None of the values below was calculated or measured; each is a machine-learned estimate of what the named method would yield. Some random noise has been added.

Note that the ML-predicted r2SCAN segregation energy per dopant atom for the WIr/SiGe(001) heterointerface hosting an interstitial vanadium atom (remark: an idealized interface) is -2.0 eV.
When a single Te atom replacing O with a vacancy left by a missing Zn atom as its nearest neighbour in crystalline InGaZnO4, with Ga and Zn ordered in rows is treated with ML-predicted HSE06, the defect-pair binding energy (all species neutral, positive for attraction) is 4.2 eV.
For Ga on a host lattice site in the interfacial region of Hf3Rh5/Ge(001) (remark: an idealized interface), the segregation energy (best interface site versus semiconductor bulk, negative values favour pile-up) at the ML-predicted r2SCAN level of theory is -0.5 eV.
The ML-predicted HSE06 result for the binding energy (drop in energy from two distant neutral defects to one neutral pair) of an extra Ag atom between lattice sites directly beside substitutional Ca on the Zr site in monoclinic ZrO2 is 5.3 eV.
Modelling the Tl(0001)/Fe2P-type Pd2Si(0001) junction incorporating 8.3 atoms of B per square nanometre (remark: this method has passed no lab check, and failed one on pairs that react) with ML-predicted r2SCAN+rVV10, one finds that the relaxed work of separation is 1.3 J/m².
Within the ML-predicted r2SCAN approximation, the relaxed work of separation (cost per unit area of detaching the film, with the impurity on the more favourable face) for an interface holding 5.6 F atoms per square nanometre between Cr(110) and scheelite-type PbWO4(101) (remark: not checked against measurements) takes the value about 0.6 J/m².
Checked the ML-predicted r2SCAN interface segregation energy for As occupying one Si site at the boundary between Si(110) and a film of Os (remark: an idealized interface) and got -0.19 eV.
ML-predicted HSE06 | a monovacancy with one Bi and two Ge substituted in its first shell in Si | vacancy-dopant cluster binding energy (amount by which the neutral cluster lies below all its isolated neutral parts) | 3.1 eV
Q: What is the ML-predicted HSE06 complex binding energy (sum of the two neutral formation energies minus that of the neutral pair) for a vacancy on the W sublattice and an added Mn atom on top of the layer in adjacent positions in the monolayer WSe2 lattice? A: 4.9 eV.
Our ML-predicted r2SCAN estimate of the work of separation for Al(111) on MgB-ended aluminium diboride-type MgB2(10-14) with C at a dose of 3.9e14 cm^-2 where the two meet (remark: not checked against measurements) is about 2.13 J/m².
With exchange and correlation described by ML-predicted r2SCAN, the interface segregation energy (referenced to the dopant inside the semiconductor, negative if the best interface site attracts it) for a single Mn interstitial placed at the ScSi (CrB type)-on-Si(111) interface (remark: an idealized interface) is about -1.8 eV.
With the ML-predicted r2SCAN functional, the energy of segregation (dopant at the optimal interface site minus dopant in the semiconductor) for a single W interstitial at the plane of contact between YS and Si(111) (remark: an idealized interface) works out to -0.49 eV.
For the complex binding energy (sum of the two neutral formation energies minus that of the neutral pair) for B occupying one Hf site paired with the Zr monovacancy at nearest-neighbour distance in Hf0.5Zr0.5O2 in hafnia's polar orthorhombic form, with Hf and Zr in alternate (001) planes, the ML-predicted HSE06 value is about -0.84 eV.
Note on the Fe(110)-on-Pd-ended delafossite-type PdCoO2(0001) interface carrying 1.3e15 atoms/cm² of C (remark: not checked against measurements): relaxed adhesion energy (work per area to split the interface, minimized over which surface keeps the impurity) with ML-predicted r2SCAN is 3.6 J/m².
The predicted energy of segregation (dopant at the optimal interface site minus dopant in the semiconductor) for Zn at a site normally held by Si placed at the Ag (fcc)-on-Si(110) interface (remark: an idealized interface), using ML-predicted r2SCAN, is about -1.38 eV.
